Q: What does ML-r²SCAN give for Rh5In2Ge (Pbam)?
A: The visible light transmittance of a 10 nm film is 19.9 %.

Q: What does ML-r²SCAN give for SrRh<sub>2</sub>Cu<sub>3</sub> (Cmcm)?
A: The visible light transmittance of a 10 nm film is 26.5 %.

Task: estimate the ML-r²SCAN result for Mg<sub>9</sub>Zn<sub>12</sub>Co<sub>5</sub>Si<sub>6</sub>Pd<sub>3</sub> (P3m1).
Answer: visible light transmittance of a 10 nm film 21.7 %

Task: estimate the ML-r²SCAN result for MgSc6Tl9In2 (R-3).
Answer: visible light transmittance of a 10 nm film 21.7 %

Q: What does ML-r²SCAN give for Ti2Zn3Si2 (R3m)?
A: The visible light transmittance of a 10 nm film is 23.4 %.

Q: What does ML-r²SCAN give for La<sub>8</sub>AuAg<sub>2</sub> (C2/m)?
A: The visible light transmittance of a 10 nm film is 23.7 %.

Task: estimate the ML-r²SCAN result for BaGeSi (Imma).
Answer: visible light transmittance of a 10 nm film 38.1 %

Q: What does ML-r2SCAN+rVV10 give for MgTi4Te5 (R-3m)?
A: The visible light transmittance of a 10 nm film is 51.8 %.

Q: What does ML-r²SCAN give for CaGe2Cu (R-3m)?
A: The visible light transmittance of a 10 nm film is 27.3 %.

Task: estimate the ML-r²SCAN result for Pa5Ni6Rh (Immm).
Answer: visible light transmittance of a 10 nm film 17.4 %

Task: estimate the ML-r2SCAN+rVV10 result for Ba<sub>2</sub>TiBi<sub>3</sub>Pd (P4/mmm).
Answer: visible light transmittance of a 10 nm film 32.6 %

Task: estimate the ML-r2SCAN+rVV10 result for Sc<sub>2</sub>TlSe (P4/mmm).
Answer: visible light transmittance of a 10 nm film 33.5 %

Q: What does ML-r2SCAN+rVV10 give for Y<sub>2</sub>BP (R-3m)?
A: The visible light transmittance of a 10 nm film is 44.7 %.

Q: What does ML-r²SCAN give for Y<sub>4</sub>MnCo<sub>3</sub>Ge<sub>4</sub> (P-6m2)?
A: The visible light transmittance of a 10 nm film is 30.6 %.

Task: estimate the ML-r²SCAN result for ScTi7Ni4Mo8 (P21/m).
Answer: visible light transmittance of a 10 nm film 15.4 %

Q: What does ML-r²SCAN give for Al<sub>3</sub>Zn<sub>2</sub>GaPd<sub>12</sub> (P6<sub>3</sub>/mmc)?
A: The visible light transmittance of a 10 nm film is 23.2 %.